Estimates from a network trained on simulations for real and hypothetical materials (not first-principles results):

ML-r2SCAN+rVV10 gives TiN(100) [Fm-3m] covered by Sr2In2O5(100) [Ima2] (remark: this method failed a lab check) an interface separation energy of 2.1 J/m2.

ML-r2SCAN with HSE06 band edges gives TaPd3 deposited on ZnO(0001) (remark: this method failed a lab check) a φ_Bn of -0.5 eV.

ML-r²SCAN gives RbScO2 (I-42d) a shear modulus of 19 GPa.

ML-r2SCAN+rVV10 predicts that amorphous aluminum silicon hafnium strontium oxide (Si/(Al+Si+Hf+Sr) = 0.31, Hf/(Al+Si+Hf+Sr) = 0.25, Sr/(Al+Si+Hf+Sr) = 0.13) (remark: a learned potential made the glass) has a density ρ of 4.7 g cm⁻³.

ML-HSE06 with spin–orbit coupling gives an InSb/Hg0.6875Mg0.3125Se0.8125Te0.1875 heterostructure, strained to GaSb (001) (remark: this method failed a lab check) a CBO (Hg0.6875Mg0.3125Se0.8125Te0.1875 relative to InSb) of -0.7 eV.

ML-HSE predicts that BePdF6 (#80) has a predicted E_gap of 3.6 eV.

ML-r2SCAN with hybrid band edges gives amorphous Dy0.8Mg0.2O1.4 on 4H-SiC (remark: a learned potential made the glass; this method failed a lab check; 4f levels left out) a CBO (Dy0.8Mg0.2O1.4 relative to 4H-SiC) of -0.1 eV.

an ML model of the study of adsorption in HSE06+D4 (starting from r2SCAN's structures) predicts that NaRu4Ga2Al3(001) surface (#123) has an adsorption energy of sulfur from HSE06 with the D4 dispersion correction of -1.1 eV.

ML-r2SCAN+D3 predicts that a-Se-As-Si (27 at.% As and 18 at.% Si, balance Se) (remark: a learned potential made the glass) has a predicted band gap excluding tail states of 2.0 eV.

an ML model of the study of adsorption in HSE06+D4 (starting from r2SCAN's structures) gives phenacite-type Li2WO4(0001) surface a ΔE_ads(CO) at the HSE06-D4 level of -0.2 eV.

ML-r2SCAN+rVV10 with HSE06 band edges predicts that Sb(0001) in contact with fluorite-structured ThO2(110) has a φ_Bn of 4.6 eV.

ML-HSE predicts that ordered Hf3As2.5P7.5 (#51) has a predicted E_gap of 0.0 eV.

ML-HSE gives Cd3AsI2Cl (#6) a predicted E_gap of 1.8 eV.

ML-r²SCAN predicts that a neutral Nd vacancy in MgNd3Mn4Si12 (Imm2) (Nd-rich) has an energy of formation of 4.2 eV.

ML-HSE06 with spin–orbit coupling predicts that In0.125Al0.875P/In0.5Al0.3125Ga0.1875As0.125P0.875 on GaP(110) (remark: this method failed a lab check) has a VBO (In0.125Al0.875P relative to In0.5Al0.3125Ga0.1875As0.125P0.875) of -0.6 eV.

ML-r²SCAN predicts that the neutral point defect Vac_N in CrTi3N4 (#221) (nitrogen-rich environment) has an energy of formation of 2.2 eV.